Surrogate-model predictions

When cubic HoTl(111)/cubic Al(100) is calculated with estimated r2SCAN+rVV10, the work of separation W_sep is 1.9 J/m^2.